Machine-learning estimates, not calculations

When YAg (111) [Pm-3m] on MgCu2 (111) [Fd-3m] is calculated with ML-estimated r2SCAN+rVV10, the work of separation is 3.1 J m-2.
We ran ML-estimated r2SCAN+rVV10 on P6/mmm YbSi2(11-20) on I4/mcm Ni2B(110) and found that its work of separation is 4.1 J m-2.
We ran ML-estimated r2SCAN+rVV10 on K2O (110) [Fm-3m] on SnSe (111) [Cmcm] and found that its work of separation is 1.1 J m-2.
When Pt2Si (101) [I4/mmm] on CuAu (110) [P4/mmm] is calculated with ML-estimated r2SCAN+rVV10, the work of separation is 2.7 J m-2.
When Ag (111) [Fm-3m] on LaBi (100) [Fm-3m] is calculated with ML-estimated r2SCAN+rVV10, the work of separation is 1.3 J m-2.
We ran ML-estimated r2SCAN+rVV10 on SbI3 (0001) [R-3] on Mg2Si (111) [Fm-3m] and found that its work of separation is 0.6 J m-2.
When SnO2 (100) [P42/mnm] on CdO (100) [Fm-3m] is calculated with ML-estimated r2SCAN+rVV10, the work of separation is 0.7 J m-2.
We ran ML-estimated r2SCAN+rVV10 on LiZn (100) [Fd-3m] on FeNi3 (111) [Pm-3m] and found that its work of separation is 2.8 J m-2.
When RuB2 (001) [Pmmn] on Au (110) [Fm-3m] is calculated with ML-estimated r2SCAN+rVV10, the work of separation is 3.2 J m-2.
We ran ML-estimated r2SCAN+rVV10 on NbGe2 (0001) [P6222] on LaOCl (001) [P4/nmm] (remark: this method failed a lab check: work of separation) and found that its work of separation is 0.8 J m-2.
When TaSb2 (20-1) [C2/m] on BaMoO3 (100) [Pm-3m] is calculated with ML-estimated r2SCAN+rVV10, the work of separation is 1.1 J m-2.
When Co2MnSi (111) [Fm-3m] on InTe (111) [Fm-3m] is calculated with ML-estimated r2SCAN+rVV10, the work of separation is 2.3 J m-2.
When P63/mmc Co(10-11) on Pm-3n Nb3Sn(111) is calculated with ML-estimated r2SCAN+rVV10, the work of separation is 3.8 J m-2.
We ran ML-estimated r2SCAN+rVV10 on ZrH2 (101) [I4/mmm] on Ti5Te4 (100) [I4/m] and found that its work of separation is 0.6 J m-2.
When ScPt3 (100) [Pm-3m] on WSi2 (110) [I4/mmm] is calculated with ML-estimated r2SCAN+rVV10, the work of separation is 4.5 J m-2.
When Ru5Si3 (100) [Pbam] on SrCaGe (001) [Pnma] is calculated with ML-estimated r2SCAN+rVV10 (remark: this method failed a lab check: work of separation), the work of separation is 2.4 J m-2.
When TaC (100) [Fm-3m] on LuIr2 (111) [Fd-3m] is calculated with ML-estimated r2SCAN+rVV10, the work of separation is 3.2 J m-2.
When Fm-3m YH2(111) on I-42m Cu2CdSiTe4(001) is calculated with ML-estimated r2SCAN+rVV10 (remark: this method failed a lab check: work of separation), the work of separation is 0.9 J m-2.
We ran ML-estimated r2SCAN+rVV10 on SrSn2As2 (0001) [R-3m] on ZrO2 (111) [Fm-3m] (remark: this method failed a lab check: work of separation) and found that its work of separation is 0.3 J m-2.
We ran ML-estimated r2SCAN+rVV10 on Cu2ZnSnS4 (001) [I-4] on In2S3 (001) [I41/amd] and found that its work of separation is 0.9 J m-2.
When Cmcm CsCuO(010) on P63/mmc ScAl3C3(0001) is calculated with ML-estimated r2SCAN+rVV10, the work of separation is 1.9 J m-2.
When Al (111) [Fm-3m] on Y2C (0001) [R-3m] is calculated with ML-estimated r2SCAN+rVV10, the work of separation is 2.4 J m-2.
We ran ML-estimated r2SCAN+rVV10 on MgPSe3 (0001) [R-3] on PtF4 (110) [Fdd2] and found that its work of separation is 0.3 J m-2.
When P63/mmc PtSn(10-11) on I41/amd Mo2N(101) is calculated with ML-estimated r2SCAN+rVV10, the work of separation is 3.9 J m-2.
When Ta3B2 (100) [P4/mbm] on SiO2 (110) [I-42d] is calculated with ML-estimated r2SCAN+rVV10 (remark: this method failed a lab check: work of separation), the work of separation is 2.3 J m-2.
When I4/mcm Ta2B(211) on Fm-3m YSb(100) is calculated with ML-estimated r2SCAN+rVV10, the work of separation is 2.4 J m-2.
When Cu (111) [Fm-3m] on KN3 (100) [I4/mcm] is calculated with ML-estimated r2SCAN+rVV10 (remark: this method failed a lab check: work of separation), the work of separation is 0.6 J m-2.
When Rh (111) in contact with N-terminated tungsten carbide-structured TaN (0001) is calculated with ML-estimated r2SCAN+rVV10 (remark: this method has passed no lab check, and failed one on pairs that react), the work of separation is 3.1 J m-2.
We ran ML-estimated r2SCAN+rVV10 on NbGe2 (0001) [P6222] on GaSb (100) [F-43m] (remark: this method failed a lab check: work of separation) and found that its work of separation is 1.6 J m-2.
We ran ML-estimated r2SCAN+rVV10 on Ba3Nb2O8 (01-12) [R-3m] on CuGaS2 (101) [I-42d] and found that its work of separation is 0.9 J m-2.
We ran ML-estimated r2SCAN+rVV10 on Pbam Ru5Si3(110) on Fm-3m Fe3Al(110) and found that its work of separation is 4.9 J m-2.
When NdCd (110) [Pm-3m] on ZrGe2 (021) [Cmcm] is calculated with ML-estimated r2SCAN+rVV10, the work of separation is 2.1 J m-2.